# Learned estimates of DFT results for known or invented materials (not calculations)

Within ML-r2SCAN+U, cubic TiCoSr2O6 (space group Fm-3m) is found to have a MFA critical temperature Tc of 12.6 K.
AgGe2GaSe4 (space group I-42m) (at 300 K) was studied in ML-DFT-r2SCAN, where its median mean free path of heat carriers equals 5.1 nm.
Within ML-DFT-r2SCAN, tetragonal MgCaLi6Na6Br16 (space group I-4) is found to have an integrated intensity of the strongest infrared absorption band of 1329 km/mol.
monoclinic Ir2Al2Y3Ba14 (space group C2/c) was studied in ML-DFT-r2SCAN, where its cohesive energy per atom equals 3.08 eV per atom.